Estimates from a network trained on simulations for known or invented materials (not simulated directly)

amorphous Ga71Al22Sc7 oxynitride with 27% N | an ML model of a learned potential | mass density ρm 4.08 g/cm3
amorphous Ge29Te67Se4 | an ML model of a learned potential | mass density ρm 5.24 g/cm3
amorphous Ge45Ga6Se49 | an ML model of a learned potential | mass density ρm 4.70 g/cm3
amorphous Si29.8Ti4.9Mg3O41.7N20.5 | an ML model of a learned potential | mass density ρm 2.71 g/cm3
a-Si0.91Mg0.09O1.12N0.53 | an ML model of a learned potential | mass density ρm 2.58 g/cm3
a-Ga14Si38Se48 (at.%) | an ML model of a learned potential | mass density ρm 3.71 g/cm3
amorphous Si51Mg49 oxynitride with 21% N | an ML model of a learned potential | mass density ρm 2.74 g/cm3
a-Ge15As6Te79 (at.%) | an ML model of a learned potential | mass density ρm 5.43 g/cm3
a-Si0.62Ca0.38ON0.41 | an ML model of a learned potential | mass density ρm 2.97 g/cm3
a-Ta2O5–La2O3–SiO2 (62.1 mol% Ta2O5, 32 mol% La2O3, 5.8 mol% SiO2) | an ML model of a learned potential | mass density ρm 6.09 g/cm3
amorphous As35Si36Se29 | an ML model of a learned potential | mass density ρm 3.66 g/cm3
a-Si0.77Sc0.23O1.59N0.2 | an ML model of a learned potential | mass density ρm 2.59 g/cm3
a-Al0.31Si0.31Sc0.25Y0.13O1.08N0.38 | an ML model of a learned potential | mass density ρm 3.44 g/cm3
a-Ge16Si15As33Se3S33 (at.%) | an ML model of a learned potential | mass density ρm 3.23 g/cm3
amorphous As19Sb26Si11S37Ga7 | an ML model of a learned potential | mass density ρm 3.92 g/cm3
a-Si0.52Sc0.48O1.51N0.17 | an ML model of a learned potential | mass density ρm 3.03 g/cm3
amorphous As76Sr24 oxynitride with 10% N | an ML model of a learned potential | mass density ρm 4.02 g/cm3
a-SiO2–Sc2O3 (75.8 mol% SiO2, 24.2 mol% Sc2O3) | an ML model of a learned potential | mass density ρm 2.73 g/cm3
a-CaO–Al2O3–SiO2 (57 mol% CaO, 16.3 mol% Al2O3, 26.7 mol% SiO2) | an ML model of a learned potential | mass density ρm 3.08 g/cm3
a-Ta0.58Mg0.42O1.65N0.14 | an ML model of a learned potential | mass density ρm 6.09 g/cm3
a-Ge9As20Se37S34 (at.%) | an ML model of a learned potential | mass density ρm 3.42 g/cm3
a-Ga6Ge12Sb15Se67 (at.%) | an ML model of a learned potential | mass density ρm 4.60 g/cm3
a-Ge23As20Te19Se38 (at.%) | an ML model of a learned potential | mass density ρm 4.53 g/cm3
a-Si0.85Mg0.1Y0.05O0.96N0.61 | an ML model of a learned potential | mass density ρm 2.81 g/cm3
a-Al0.54Si0.37Sr0.09O1.36N0.19 | an ML model of a learned potential | mass density ρm 2.89 g/cm3
a-Y2O3–SiO2–TiO2 (35.1 mol% Y2O3, 55.4 mol% SiO2, 9.5 mol% TiO2) | an ML model of a learned potential | mass density ρm 4.00 g/cm3
a-Si0.48Al0.29Y0.23O1.47N0.18 | an ML model of a learned potential | mass density ρm 3.25 g/cm3
amorphous S92Al8 oxynitride with 30% N | an ML model of a learned potential | mass density ρm 3.07 g/cm3
amorphous Si68Ta32 oxynitride with 29% N | an ML model of a learned potential | mass density ρm 4.26 g/cm3
a-SiO2–Y2O3–SrO (89.4 mol% SiO2, 6.4 mol% Y2O3, 4.3 mol% SrO) | an ML model of a learned potential | mass density ρm 2.60 g/cm3
a-SrO–SiO2–Ta2O5 (51.6 mol% SrO, 43.2 mol% SiO2, 5.3 mol% Ta2O5) | an ML model of a learned potential | mass density ρm 4.15 g/cm3
a-Ga22Si5As28Se45 (at.%) | an ML model of a learned potential | mass density ρm 4.42 g/cm3